These calculated values have been blurred a little, so none is exact.

Applied to the N-C pair (N_O–C_O) in monoclinic HfO₂ (P2₁/c) (remark: C_O–N_O(+7) may not be converged; the host may rearrange around C_O–N_O(+5); a level of C_O–N_O may be missing), approximate HSE06 hybrid DFT gives the transition level below conduction band (+7/+5) as about 5.5 eV.
We report the approximate r²SCAN+rVV10 work of separation for tetragonal TiGa₃(001)/cubic PbSe(100) (remark: this method failed a lab check: work of separation) as about 1.7 J/m².
The approximate HSE06 hybrid DFT data give the binding energy (positive if they attract) (Be_B(-1) + v_As(0) → Be_B–v_As(-1)) for the vacancy-Be pair (V_As–Be_B) in cubic BAs (F4̄3m) (remark: Be_B–v_As(-1) can rearrange into a lower defect; Be_B–v_As can rearrange into a lower defect; v_As(0) can rearrange into a lower defect) as about 1.40 eV.
For migration of the Cu_Ta–V_Ta pair in bcc Ta, the solute-vacancy binding energy (positive if they attract) expected from approximate r2SCAN meta-GGA is 0.41 eV.
System: the Si-C pair (Si_Al–C_O) in α-Al₂O₃ (R3̄c); functional: approximate PBE0; binding energy (positive if they attract) (C_O(-2) + Si_Al(-1) → C_O–Si_Al(-3)): about 0.7 eV.
System: the C-Ge pair (Cᵢ–Ge_Si) in 4H-SiC (P6₃mc); functional: approximate HSE06 hybrid DFT; binding energy (positive if they attract) (Fermi level at the valence band's top): about 0.01 eV.
Using approximate r2SCAN meta-GGA, we find that the segregation energy at the deepest site for the Au host with Ag solute at T = 600 K is about 0.1 eV.
Here the segregation energy from the bulk for interstitial P in the amorphous film of an a-Ti₀.₅₀(Si,Ge)0.50/Si₀.₅Ge₀.₅ contact (site 1, 1 Ti, 2 Ge and 4 Si neighbors, sample 14) is given by approximate r²SCAN (VASP, unrelaxed, k points: 2) as 2.41 eV.
Modelling TiSi on Si(001), with segregated Ca (remark: this method failed its lab check) with approximate r²SCAN with HSE06 band edges, one finds that the hole barrier is about 1.3 eV.
Entry for the Ca-Ba pair (Ca_Hf–Ba_Hf) in monoclinic HfO₂ (P2₁/c) (remark: the host may rearrange around Ba_Hf–Ca_Hf(+1); a lower state of Ba_Hf–Ca_Hf(+1) may be missing; the host may rearrange around Ba_Hf–Ca_Hf(0)): approximate HSE06 hybrid DFT transition level above valence band (+1/0) = about 0.75 eV.
Applied to Fm-3m Li2Se(111) on R-3c Ga2O3(0001), approximate r²SCAN+rVV10 with HSE06 band edges gives the conduction offset (film less substrate) as 1.24 eV.
In the approximate HSE06 hybrid DFT description of interstitial H next to interstitial O in 4H-SiC (P63mc), the transition level above valence band (+1/-1) is about 2.3 eV.
Based on approximate HSE06 hybrid DFT, the binding energy (positive if they attract) (between neutral defects) for the K-F pair (K_Sn–F_O) in romarchite (SnO) is estimated at 1.41 eV.
The value we adopt for the approximate r2SCAN meta-GGA lowest energy found relative to the nearest pair (charge 0, 4.77 Å apart) of F on O's site next to In on Hf's site in monoclinic HfO2 (P21/c) is about 0.33 eV.
The value we adopt for the approximate r2SCAN meta-GGA upper bound on the migration barrier (in all three dimensions) of Y migration by the vacancy mechanism in Ga2O3 (C2/m, β-phase, on Ga's site, paired with a vacancy of Ga, charge -3) (remark: r2SCAN's barrier changed by +0.34 eV from the smaller supercell to the larger, so it may not be converged in the cell's size; In r2SCAN a form with the empty site further from the guest, or the host further rearranged, lies up to 0.2 eV below the lowest compact form) is 3.06 eV.
